Surrogate-model predictions

crystal & symmetry & system & method & remark & result \\
\hline
SiC & P63mc & Fe atom at an interstitial site, q = +3, 4H & estimated HSE06 & - & migration enthalpy 2.89 eV \\
monoclinic HfO2 & - & nearest-neighbour pair of Ta on the Hf sublattice and W at a site normally held by Hf & ML-HSE06 & shallow levels aren't counted & +3/+2 level relative to the VBM 2.63 eV \\
θ-Al2O3 & - & Li_Al-H_i complex & ML-HSE06 & shallow levels aren't counted & -1/-3 ionization level above the VBM 5.76 eV \\